Rough figures, taken from calculations and perturbed at random.

The approximate r²SCAN data give the migration barrier (within the (0 0 1) plane) for the Cu–vacancy pair moving on the Ta sublattice in WC-type tantalum nitride (remark: 2 of the search's elastic bands or relaxations gave no result, which could hide a lower path) as about 2.38 eV.
The binding energy (positive if they attract) (between neutral defects) obtained with approximate HSE06 for a pair made of a C-for-N substitution and a B-for-Si substitution in β-silicon nitride is 1.85 eV.
At the approximate r²SCAN level, the transition level above valence band (+5/-1) for N on O's site in anatase TiO2 (I41/amd) is 0.97 eV.
For a system consisting of a pair made of a native C interstitial and a Ge-for-Si substitution in 4H-silicon carbide, the approximate HSE06 transition level below conduction band (+1/0) is 1.45 eV.
The approximate r²SCAN number for the segregation energy (from the interior of Si) of Ga substituting for Ge or Si at the Si$_{0.5}$Ge$_{0.5}$/Si(111) heterointerface (1.95×10¹⁴ per cm²) (remark: the alloy is an ordered stand-in) is -0.26 eV.
The approximate HSE06 data give the migration barrier (in all three dimensions) for Zr migration by the vacancy mechanism in InP (F-43m, zinc-blende, on In's site, paired with a vacancy of In, charge -2) as about 1.96 eV.
The table lists the approximate HSE06 metastable transition level below conduction band (-1/-2) for a pair made of a Sr-for-Hf substitution and a Mg-for-Hf substitution in o-hafnium oxide (No. 29) (remark: the host may rearrange around Mg_Hf–Sr_Hf(-2)) as 5.13 eV.
According to approximate r²SCAN+rVV10 with HSE06 band edges, the conduction offset (film less substrate) for hexagonal molybdenum disulfide (0001) on Ca$_{3}$GeO (011) equals about -0.17 eV.
